Compound; Symmetry; System; Functional; Remark; Result
Cs2MgGeSe4; I-4; (110) surface; ML-BEEF-vdW, on RPBE's structures; -; adsorption energy of H by BEEF-vdW 0.93 eV
amorphous Fe76B14Mo10; -; -; ML-r2SCAN; a learned potential made the glass; formation energy 0.12 eV/atom
In0.875Ga0.125As0.4375P0.5625/CdxMg1−xSe (x = 0.125) interface (substrate: In0.25Al0.75As(001)); -; -; ML-HSE06 + spin-orbit coupling; this method failed a lab check; electron barrier from the first layer into the second 0.72 eV
Li3VO4; Pmn21; (210) surface; ML-r2SCAN; -; ionization potential 6.64 eV